Task: estimate the ML-DFT (r2SCAN) result for the (001) surface plane of Ba$_{24}$Sr$_{11}$NiO$_{36}$ [Pmm2].
Answer: E$_{surf}$ 0.43 J/m^2

Task: estimate the ML-r2SCAN+rVV10 result for the (310) surface of Ac4SnTe3 [Pm-3m].
Answer: E$_{surf}$ 0.74 J/m^2